These calculated values have been blurred a little, so none is exact

compound & space group & case & functional & remark & result \\
\hline
beta-Ga2O3 & C2/m & Al_Ga-Ca_Ga pair & approximate HSE06 & - & fixed-charge binding energy for Al_Ga(0) + Ca_Ga(0) → Al_Ga–Ca_Ga(0) -0.03 eV \\
polar orthorhombic HfO2 & - & Al replacing a Hf atom next to Y on the Hf site & approximate HSE06 & the host may rearrange around Al_Hf–Y_Hf(+2); the host may rearrange around Al_Hf(+1); the host may rearrange around Y_Hf(+1) & complex binding energy, Al_Hf(+1) + Y_Hf(+1) → Al_Hf–Y_Hf(+2) 1.73 eV \\
alpha-Al2O3 & R-3c & Ga_Al substitution paired with Hf on the Al site & approximate HSE06 & - & binding energy in the neutral charge state 0.52 eV \\
rutile GeO2 & - & complex of Sb replacing a Ge atom and a Sb atom occupying a Ge site & approximate HSE06 & - & binding energy evaluated at the valence band's top -0.36 eV \\
alpha-quartz SiO2 & P3221 & N on O's site next to S on O's site & approximate HSE06 & - & energy released by the reaction N_O(0) + S_O(+1) → N_O–S_O(+1) 1.56 eV \\
rutile SnO2 & - & Al_Sn-V_O pair & approximate HSE06 & - & defect-pair binding energy for Al_Sn(-1) + v_O(+2) → Al_Sn–v_O(+1) 1.43 eV \\
monoclinic ZrO2 & - & La on Zr's site next to Mg on Zr's site & approximate HSE06 & - & binding energy when E_F lies at mid-gap 0.47 eV \\
4H-SiC & - & N substituting for C next to an interstitial H atom & approximate HSE06 & - & binding energy (positive if they attract) (N_C(+1) + H_i(-1) → N_C–H_i(0)) 1.11 eV \\
HfZrO4 & Pc & single La atom replacing Hf paired with a single O vacancy at nearest-neighbour distance, an ordered alloy & approximate HSE06 & - & binding energy for La_Hf(-1) + v_O(0) → La_Hf–v_O(-1) 0.5 eV \\
C & Fd-3m & nearest-neighbour configuration of one N atom in place of a host C atom and the Sn-on-C substitution & approximate HSE06 & - & binding energy of the pair in charge state 0 1.47 eV \\
hexagonal BN & - & Mg occupying one B site and a single C atom replacing N on neighbouring sites & approximate HSE06 & - & defect-pair binding energy for C_N(0) + Mg_B(+1) → C_N–Mg_B(+1) 0.9 eV \\
wurtzite ZnO & - & Ag on Zn's site next to Si on Zn's site & approximate HSE06 & - & pair binding energy at total charge +2 0.32 eV \\